formula; space group; functional; remark; estimated bandgap energy [eV]
Rb2Ba4TeCl8; I4/m; ML-HSEsol; -; 4.06
Ca6Co3RhO12; P-1; ML-HSE06; -; 0.95
strontium aluminum iron hydride (Sr2AlFe3H16); P-3m1; ML-GW (G₀W₀@r2SCAN); -; 2.59
rubidium calcium neptunium oxide (Rb3Ca2NpO6); C2/m; ML-HSE06; -; 3.11
Mg4Cd2Ni3O9; Fm-3m; ML-HSE06; -; 3.39
B1 H1 Mg2 O4; P21; ML-HSE06; -; 6.05
Ag2ZnSiSe4; I-42m; ML-HSE06; -; 1.41
K2CdHfSeS3; Cm; ML-HSE06; -; 2.28
B1 S3 Sc1; R-3; ML-DD-RSH-CAM with spin-orbit coupling; -; 2.86
hafnium titanium niobium nitride (Hf3Ti2NbN6); C2/m; ML-HSE06; -; 0.00
copper indium selenide (CuIn3Se5); P1; ML-HSE06; -; 1.20
manganese titanium tungsten oxide (MnTiWO6); P-31c; ML-HSE06; -; 3.24
Al1 Li1 O6 Sn2; R-3; ML-evGW0; -; 5.77
Ag2ZrCl6; P42/mnm; ML-HSE06; -; 3.37
intermetallic Ba2Pb; Cmce; ML-HSE06; -; 0.06
Hf1 Mn1 O12 S3; R3c; ML-HSE06; -; 5.67
Ba1 Cd6 F19 Fe1 K2; P-1; ML-HSE06; -; 4.90
beryllium sulfide (BeS); Imm2; ML-HSE06; -; 4.04
P4 Rb2 Sr2 Ti1 Tl2; Cc; ML-HSE06; -; 1.56
Ge1 Li1 O4 Rb1 Sr1; Pm-3m; ML-QSGW; -; 7.71
B2 Mo1 O6; P42/mnm; ML-PBE0; -; 3.17
Ge1 O1 Rb2 Se2; C2/m; ML-HSE06; -; 3.32
strontium erbium telluride (SrEr2Te4); Im-3; ML-HSE06; 4f levels left out; 1.49
barium holmium scandium sulfide (Ba2Ho3ScS8); R-3m; ML-HSE06; 4f levels left out; 2.96